Learned estimates of DFT results for materials that may not exist:

Calculations on the zirconium silicon telluride/monolayer WSSe (Se side down) contact with ML-r²SCAN+rVV10 yield a rigid work of separation of 0.29 J/m².
With ML-r²SCAN, we obtain for the FeTl₂ (100) surface in I4/mcm, #140 a surface energy per unit area of 0.48 J/m².
Calculations on Cu₂AuTa in I4/mmm, #139 with ML-r²SCAN yield a bulk modulus B of 192 GPa.
Calculations on Ba₄Zr₃O₁₀ in I4/mmm, #139 with ML-r²SCAN yield a Tr(κ_L)/3 of the isotopically pure material at room temperature (BTE, r2SCAN functional) of 3.17 W/(m K).
With ML-r²SCAN, we obtain for the ordered Mg₀.₇₅Cd₀.₂₅Te (102) surface in I-42m, #121 an ionization potential (IP) of 5.97 eV.
Calculations on Cu5Ge4 in Amm2 with ML-GGA-PBEsol yield an E_form of 0.03 eV/atom.
With ML-r²SCAN, we obtain for a dilute Ru solute in Pd in Fm-3m a heat of solution ΔH_sol from the pure element of 0.49 eV.
Calculations on CaSc₂ZrO₆ in R3, #146 with ML-r²SCAN yield a conduction-band effective mass of 4.6 m₀.
With ML-GGA-PBEsol, we obtain for ordered SrIn₀.₈Al₀.₂ in P4/mmm, #123 a modulus of rigidity of 19.3 GPa.
With ML-HSE06+D3, we obtain for C₃H₉Cl₃GaOP in Cc, #9 a predicted band-gap energy of 6.63 eV.
Calculations on amorphous Sn₀.₇Ta₀.₃O₁.₃₁N₀.₅₆ on gallium nitride with ML-r²SCAN with hybrid band edges (remark: a learned potential made the glass; this method failed a lab check) yield an electron barrier height of -0.21 eV.
Calculations on the Nb₃Co₂₀Cu₆ (111) surface in Fm-3m, #225 with ML-r²SCAN yield a workfunction of 4.66 eV.
With ML-r²SCAN with HSE06 band edges, we obtain for Ni replacing Zn in BaLa₂ZnS₅ in I4/mcm, #140 (remark: further charges may be stable) a (+/0) charge transition level above the VBM of 0.44 eV.
Calculations on the interface of In₀.₁₂₅Al₀.₈₇₅As₀.₅₆₂₅Sb₀.₄₃₇₅ with AlSb₀.₂₅As₀.₇₅, pseudomorphic on InP(110) with ML-HSE06 + spin-orbit coupling (remark: this method failed a lab check) yield a band offset CBM(second layer) − CBM(first layer) of -0.06 eV.
With ML-r²SCAN+rVV10, we obtain for amorphous 76.6ZnO-14.3Y₂O₃-9.1SiO₂ (mol%) (remark: a learned potential made the glass) an elastic modulus of 93 GPa.
Calculations on the aluminum nitride (10-10)–ScRh interface with ML-r²SCAN with HSE06 band edges (remark: this method failed a lab check) yield a Schottky barrier to the conduction band of 2.48 eV.
With ML-r²SCAN, over all directions, we obtain for Ga₃CuB₄S₂O₁₀ in C2/c, #15 a conduction-band effective mass of 2.00 m₀.
Calculations on interstitial Pt diffusion in Mg₂Sn₇Pt₁₅Rh₈ in C2/m, #12 (path: the easiest) with ML-r²SCAN on a learned potential's paths yield an E_mig of 0.90 eV.
With ML-r²SCAN+rVV10 with HSE06 band edges, we obtain for tetragonal zinc cyanamide (100) covered by tantalum nitride (10-10) (P-6m2) (remark: this method failed a lab check) a Schottky barrier to the conduction band of 3.21 eV.
Calculations on La₅RhGa₂ in I4/mcm, #140 with ML-r²SCAN yield a bulk modulus B of 46.4 GPa.
Calculations on the Fe₆BiSbTe₂ (11-1) surface in Pm, #6 with ML-r²SCAN+rVV10 yield a surface energy per unit area of 0.59 J/m².
With ML-r²SCAN, we obtain for the Sr₂Mg₃Zn₁₅GaNi (110) surface in P4mm, #99 a surface energy per unit area of 0.95 J/m².
Calculations on the interface of CaSn₀.₂₅Zr₀.₇₅O₃ with SrGe₀.₅Hf₀.₅O₃, pseudomorphic on Sr₀.₅Pb₀.₅Sn₀.₇₅Ti₀.₂₅O₃(001) with an ML model of a dielectric-dependent hybrid + spin-orbit coupling (remark: this method failed a lab check) yield a band offset VBM(first layer) − VBM(second layer) of -0.11 eV.
With ML-r²SCAN+rVV10 with HSE06 band edges, we obtain for antifluorite potassium telluride (111) covered by cubic TiRu (100) (remark: this method failed a lab check) a Schottky barrier to the conduction band of 0.10 eV.
Calculations on KIn₃Al₄Se₆ in C2/m, #12 with ML-r²SCAN+rVV10 yield an E_form of -0.79 eV/atom.
With ML-r²SCAN+rVV10, we obtain for amorphous 58.5ZnO-17In₂O₃-24.6TeO₂ (mol%) (remark: a learned potential made the glass) a ΔE_f of -1.60 eV/atom.
Calculations on Ac₃PdAl₅O₁₄ in P321, #150 with ML-r²SCAN yield a conduction-band effective mass of 7.1 m₀.
With ML-r²SCAN, we obtain for In3Ni on amorphous Al2O3 (remark: a learned potential made the glass; this method failed a lab check) an effective work function of 4.00 eV.
With ML-r²SCAN, we obtain for HfMnPd₁₄ in P4/mmm, #123 a bulk modulus B of 178 GPa.
Calculations on amorphous Si₂₄C₃₉H₃₇ (ρ = 1.830 g/cm³) with ML-r²SCAN+rVV10 (remark: a learned potential made the glass) yield a ΔE_f of 0.05 eV/atom.
Calculations on ZrSeTe₂ in P2₁/m, #11 with ML-HSE06+D3 yield an E_form of -0.95 eV/atom.
With ML-r²SCAN, we obtain for ordered La₂Y₂Co₂Se₀.₅S₀.₅ in P-6m2, #187 a modulus of rigidity of 24.2 GPa.